| formula | symmetry | case | theory | remark | result |
|---|---|---|---|---|---|
| rhombohedral TlLuTe₂ | R-3m, no. 166 | aluminum at an interstitial site (Alᵢ), in the growth limit that most favours this defect | ML-r2SCAN+rVV10 with HSE06 band edges | further charges may be stable | formation energy with the Fermi level at midgap 2.23 eV |
| Li7PS2 | R-3 | As on S's site, in the growth that favours it most | ML-r2SCAN with HSE06 band edges | further charges may be stable | formation energy with the Fermi level at midgap 0.43 eV |
| orthorhombic Y₂Se₃ (yttrium sesquiselenide) | Fddd, no. 70 | bromine substituting for selenium (Br(Se)), in the growth limit that most favours this defect | ML-r2SCAN+rVV10 with HSE06 band edges | further charges may be stable | formation energy with the Fermi level at midgap -0.58 eV |
| monoclinic LaSc₃Te₆ | P2₁/m, no. 11 | antimony substituting for tellurium (Sb(Te)), in the growth limit that most favours this defect | ML-r2SCAN with HSE06 band edges | further charges may be stable | formation energy with the Fermi level at midgap 0.61 eV |
| monoclinic sodium hexafluoroscandate | - | hydrogen at an interstitial site (Hᵢ), in the growth limit that most favours this defect | ML-r2SCAN with HSE06 band edges | further charges may be stable | formation energy with the Fermi level at midgap 1.03 eV |
| Ba3Al4O9 | P-1 | Cr on Al's site, in the growth that favours it most | ML-r2SCAN with HSE06 band edges | further charges may be stable | formation energy with the Fermi level at midgap 0.61 eV |
| MgZn3Se4 | I-42m | interstitial Zn, in the growth that favours it most | ML-r2SCAN+rVV10 with HSE06 band edges | further charges may be stable | formation energy with the Fermi level at midgap 1.60 eV |
| Zn3Ga2Se6 | R3 | interstitial Se, in the growth that favours it most | ML-r2SCAN with HSE06 band edges | further charges may be stable | formation energy with the Fermi level at midgap 1.96 eV |
| hexagonal Ca₃(BO₃)P | P6₃/mmc, no. 194 | copper at an interstitial site (Cuᵢ), in the growth limit that most favours this defect | ML-r2SCAN with HSE06 band edges | further charges may be stable | formation energy with the Fermi level at midgap 1.97 eV |
| orthorhombic AlGeBO₅ | Pnnm, no. 58 | nitrogen substituting for oxygen (N(O)), in the growth limit that most favours this defect | ML-r2SCAN with HSE06 band edges | further charges may be stable | formation energy with the Fermi level at midgap 2.99 eV |
| orthorhombic Rb₂AgNbS₄ | Fddd, no. 70 | titanium substituting for niobium (Ti(Nb)) | an ML model of the study of a defect (r2SCAN+rVV10, against HSE06's band edges, with one trapped carrier's self-interaction removed) | further charges may be stable | defect formation enthalpy at mid-gap E_F under the growth conditions most favourable to the defect 0.18 eV |
| PdSO3 | F-43m | N on O's site, in the growth that favours it most | ML-r2SCAN with HSE06 band edges | further charges may be stable | formation energy with the Fermi level at midgap 2.95 eV |